Surrogate-model predictions

When a hexagonal WC (10-11)/orthorhombic LaFeO3 (100) junction is calculated with surrogate r2SCAN+rVV10 (remark: this method failed a lab check: work of separation), the ideal work of separation is 2.95 J/m2. When the CuZn (110)/LiCl (001) interface is calculated with surrogate r2SCAN+rVV10 (remark: this method failed a lab check: a work of adhesion's change between two substrates), the ideal work of separation is 0.32 J/m2. When a hexagonal Tm (0001)/orthorhombic Ti6Ge5 (011) junction is calculated with surrogate r2SCAN+rVV10, the ideal work of separation is 2.83 J/m2. When a fluorite-type NiSi2 (111)/C15 MgCu2 (111) junction is calculated with surrogate r2SCAN+rVV10, the ideal work of separation is 2.84 J/m2. We ran surrogate r2SCAN+rVV10 on a tetragonal Ni2B (211)/hexagonal WC (10-11) junction and found that its ideal work of separation is 4.79 J/m2. We ran surrogate r2SCAN+rVV10 on a CsCl-type HoHg (110)/tetragonal MgH2 (110) junction (remark: this method failed a lab check: work of separation) and found that its ideal work of separation is 1.32 J/m2. We ran surrogate r2SCAN+rVV10 on a hexagonal Nb2AlC (0001)/tetragonal BaMoO4 (001) junction (remark: this method failed a lab check: work of separation) and found that its ideal work of separation is 2.06 J/m2. We ran surrogate r2SCAN+rVV10 on an AuCu3-type TmIn3 (110)/orthorhombic Te2SO7 (010) junction (remark: this method failed a lab check: work of separation) and found that its ideal work of separation is 1.18 J/m2. We ran surrogate r2SCAN+rVV10 on a cubic MgAg (110)/orthorhombic Pd7Se4 (110) junction and found that its ideal work of separation is 2.33 J/m2. We ran surrogate r2SCAN+rVV10 on an orthorhombic Cu2GeTe3 (010)/monoclinic Nb2Se (100) junction and found that its ideal work of separation is 1.24 J/m2. When a tetragonal Nb3Si2 (111)/marcasite-type CuSe2 (010) junction is calculated with surrogate r2SCAN+rVV10, the ideal work of separation is 3.19 J/m2. We ran surrogate r2SCAN+rVV10 on P-3m1 PtSe2(0001) on Pm-3m ZrRh3(111) and found that its ideal work of separation is 2.1 J/m2. When the Cu (111)/tetragonal zirconia-structured ZrO2 (001) interface is calculated with surrogate r2SCAN+rVV10 (remark: this method failed a lab check: a work of adhesion's change between two substrates), the ideal work of separation is 0.86 J/m2. When the Zn (0001)/quartz-structured GeO2 (0001) interface is calculated with surrogate r2SCAN+rVV10 (remark: this method failed a lab check: a work of adhesion's change between two substrates), the ideal work of separation is 0.3 J/m2. When a tetragonal FeNi (101)/hexagonal Si3N4 (10-10) junction is calculated with surrogate r2SCAN+rVV10 (remark: this method failed a lab check: work of separation), the ideal work of separation is 2.86 J/m2. We ran surrogate r2SCAN+rVV10 on a cubic ScPd3 (100)/cubic YPt3 (100) junction and found that its ideal work of separation is 5.24 J/m2. We ran surrogate r2SCAN+rVV10 on a tetragonal Pd4S (110)/monoclinic MoO2 (100) junction and found that its ideal work of separation is 1.73 J/m2. We ran surrogate r2SCAN+rVV10 on a hexagonal Pd2Si (11-21)/orthorhombic Co2Si (001) junction and found that its ideal work of separation is 3.45 J/m2. We ran surrogate r2SCAN+rVV10 on a hexagonal TaS2 (0001)/rhombohedral KYS2 (0001) junction (remark: this method failed a lab check: work of separation) and found that its ideal work of separation is 0.41 J/m2. When an α-V3S (100)/cubic GaP (110) junction is calculated with surrogate r2SCAN+rVV10 (remark: this method failed a lab check: work of separation), the ideal work of separation is 2.31 J/m2. When an orthorhombic Au2O3 (010)/orthorhombic AlInN2 (100) [wurtzite (11-20)] junction is calculated with surrogate r2SCAN+rVV10, the ideal work of separation is 2.97 J/m2. When a hexagonal NiSb (10-10)/orthorhombic ZnSiN2 (010) junction is calculated with surrogate r2SCAN+rVV10 (remark: this method failed a lab check: work of separation), the ideal work of separation is 0.75 J/m2. We ran surrogate r2SCAN+rVV10 on an orthorhombic SrSn (010)/trigonal ZrTe2 (0001) junction and found that its ideal work of separation is 0.91 J/m2. We ran surrogate r2SCAN+rVV10 on Fm-3m YSe(100) on P63/mmc PtSb(10-11) and found that its ideal work of separation is 1.98 J/m2.